crystal  functional  remark  work of separation [J/m^2]
cubic BaZrO₃ (100) covered by cubic ScAl₃ (111)  ML-r²SCAN+rVV10  this method failed a lab check  1.27
rhombohedral SrNiF₆ (11-20) covered by TaN (10-11) (P-62m)  ML-r²SCAN+rVV10  this method failed a lab check  3.88
monoclinic Bi₂In₄S₉ (100) covered by cubic Gd₂O₃ (110), coincidence cell 2  ML-r²SCAN+rVV10  this method failed a lab check  0.68
monoclinic HfO₂ (10-1) covered by tetragonal BaO₂ (001)  ML-r²SCAN+rVV10  this method failed a lab check  1.04
P63mc CdS(11-20) on Fm-3m ZrO2(110)  ML-r²SCAN+rVV10  this method failed a lab check  0.79
Fm-3m ScB12(110) on P21/c Ba3As14(011), fit 2  ML-r²SCAN+rVV10  this method failed a lab check  1.36
P3121 BaZnO2(10-10) on C2/m Ni3Sn4(20-1)  ML-r²SCAN+rVV10  this method failed a lab check  1.57
trigonal HfTe₂ (0001) covered by cubic Ir (100)  ML-r²SCAN+rVV10  this method failed a lab check  1.52
MgC (011) (Immm) covered by cubic ScB₁₂ (100)  ML-r²SCAN+rVV10  this method failed a lab check  2.25
orthorhombic SrBi₂Ta₂O₉ (100) covered by orthorhombic Ag₂BaSnSe₄ (001)  ML-r²SCAN+rVV10  this method failed a lab check  0.78
cubic HfW₂ (111) covered by grossite CaAl₄O₇ (110)  ML-r²SCAN+rVV10  this method failed a lab check  3.03
orthorhombic PbZrO₃ (001) covered by hexagonal MoSe₂ (0001)  ML-r²SCAN+rVV10  this method failed a lab check  0.49
tetragonal ZnP₂ (001) covered by cubic Ar (111)  ML-r²SCAN+rVV10  this method failed a lab check  0.13
Fm-3m Ir(111) on F-43m InP(100)  ML-r²SCAN+rVV10  this method failed a lab check  3.23
orthorhombic Sc₂Se₃ (111) covered by cubic BaNbO₃ (100)  ML-r²SCAN+rVV10  this method failed a lab check  1.10
orthorhombic SrCO₃ (001) covered by δ-NbN (100)  ML-r²SCAN+rVV10  this method failed a lab check  0.64